Estimates, from a fitted model

For each compound: ML-estimated dielectric constant; ML-estimated hardness [GPa]
orthorhombic NaLiO (Cmce) = 9 2.71
SrCs2Ta2O7 = 38 6.3
Y2SiSe5 = 14 3.24
Sr5Ta1.85Nb2.15O15 = 36 7.4
Li3MgPCO7 = 6.6 3.90
orthorhombic TbHfNbO6 (Pnma) = 25 7.8
orthorhombic Sr0.58MnCa0.42O3 (Pnma) = 38 10.2
La1.9Gd0.1MoO6 = 15 4.35
orthorhombic Cs2LiPO4 (Cmc21) = 7.6 2.37
orthorhombic GdCoO3 (Pbcm) = 18 10.8
Ba3Fe2O6 = 16 4.32
Ba3Br4O7 = 10 1.51
Zn13Cd6Se19 = 9 1.26
monoclinic Rb3SbO4 (P2/c) = 7.8 1.68
Sn0.4Si0.6 = 15 5.9
LiGdGeO4 = 11 6.1
GeFe4S8 = 15 3.88
Ba5LaEr4Nb3S20 = 23 2.98
KAgTiO3 = 17 4.07
Si4Ge3O11 = 6.8 8.0
Ca3Sb2MgO9 = 14 8.0
TbAlS3 = 16 3.92
Li6Ca2V2WO13 = 10 5.1
ClO4PSr2 = 9 2.93